Provenance: each value below was estimated by a machine-learned model emulating the named method, and none was calculated or measured. Some random noise has been added.

Surrogate HSE06 puts the binding energy (positive if they attract) (between neutral defects) for the Nbᵢ–Li(Si) center in zincblende Si₀.₅Ge₀.₅ (ordered alloy phase) at 2.30 eV.
For a system consisting of an oxygen interstitial defect neighboring nickel on the silicon site in zinc-blende SiGe (#216, ordered alloy phase), the surrogate HSE06 association energy for neutral defects (isolated defects minus complex) is -0.04 eV.
Surrogate HSE06 binding energy (positive if they attract) (between neutral defects) for a ruthenium–zinc defect pair ($\mathrm{Ru_{Si}}$–$\mathrm{Zn_{Ge}}$) in zincblende SiGe (F$\bar{4}$3m, an ordered alloy): 0.4 eV.
For reference, the surrogate HSE06 binding energy (positive if they attract) (between neutral defects) for the Mo_i–Ti_Si pair in Si-I is 1.5 eV.
Here the interstitial trapping energy (energy before capture minus energy after, neutral charge states throughout) for the Ru_i defect bound to a vacant site bordered by one Be in substitutional positions in Si is given by surrogate HSE06 as 4.4 eV.
The entry for a complex of substitutional arsenic and an interstitial platinum atom in Ge records the surrogate HSE06 binding energy (positive if they attract) (between neutral defects) as about 0.5 eV.
[surrogate HSE06] The E_b for neutral defects (> 0 is attractive) for S on Ge's site next to Y on Si's site in zinc-blende SiGe (F-43m, an ordered alloy) is 3.0 eV.
With surrogate HSE06, the vacancy-dopant cluster binding energy (amount by which the neutral cluster lies below all its isolated neutral parts) for a complex of one vacancy and one Zn and one Bi on adjoining lattice sites in diamond cubic Si (Fd-3m) is 3.5 eV.
Surrogate HSE06 binding energy of the complex (neutral defects, energy cost of separating the pair) for the complex formed by an interstitial vanadium atom and an interstitial W atom in zinc blende Si0.5Ge0.5 (an ordered alloy): about 0.5 eV.
Based on surrogate HSE06, the complex binding energy for neutral defects (isolated defects minus complex) for F on Ge's site next to Sb on Ge's site in diamond-cubic Ge (Fd-3m) is estimated at 1.33 eV.
Method: surrogate HSE06; property: binding energy (positive if they attract) (between neutral defects); structure: a pair made of an interstitial Cu atom and an interstitial Mo atom in diamond-cubic Ge; value: about 0.66 eV.
For the total binding energy (fully separated minus clustered, neutral charge states throughout) of the vacancy-dopant cluster Se2GaV in diamond cubic Si, surrogate HSE06 yields 6.58 eV.
The surrogate HSE06 number for the binding energy of the complex for neutral defects (positive means attraction) of a ruthenium interstitial paired with a boron substitutional in diamond cubic elemental silicon (Fd-3m, #227) is 1.37 eV.
If you need the binding energy (energy cost of separating the pair) for neutral defects for Nb on Si's site next to interstitial Cu in zinc-blende SiGe (F-43m, an ordered alloy), surrogate HSE06 gives 2.6 eV.
The predicted binding energy (positive if they attract) (between neutral defects) for Se on Ge's site next to interstitial Zn in zinc-blende SiGe (F-43m, an ordered alloy), using surrogate HSE06, is 1.4 eV.
